Rough figures, taken from calculations and perturbed at random

| formula | case | theory | remark | result |
|---|---|---|---|---|
| monoclinic ZrO2 | Si in place of one Zr atom next to Sr at a Zr site | approximate HSE06 | the host may rearrange around Si_Zr–Sr_Zr(0) | distance of the 0/-2 level below the conduction band 3.68 eV |
| rhombohedral LaAlO3 | substitutional Mg on the Al sublattice | approximate HSE06 | - | +1/0 transition level relative to the CBM (downward) 5.22 eV |